Compound  Space group  Method  Remark  Result
BaAl2Te4  Cccm  ML-r2SCAN+rVV10 shifted to the HSE06 gap  -  onset of direct absorption at 1 per μm 3.20 eV
amorphous Co₀.₆₉Fe₀.₂₂B₀.₀₉  -  ML-r2SCAN  a learned potential made the glass  mean coordination 12.5
ZrRu4P2  P42/mnm  ML-r2SCAN  -  log moment slope with log volume 6.38
RhAg₈TiY  P1  ML-r2SCAN  -  states at Fermi level 0.422 per eV per atom
CaCu3MnTc3O12  P1  ML-r2SCAN+U  -  Young's modulus 225 GPa
Ru₄LaAs₁₂  Im3̄  ML-r2SCAN  -  interband ε2 (0.75 eV) 6.5
AgScSeS  Cc  ML-r2SCAN  -  largest longitudinal g 50 mV m/N
CaVTeO6  P-31c  ML-r2SCAN  -  Debye temperature of the mean phonon frequency 738 K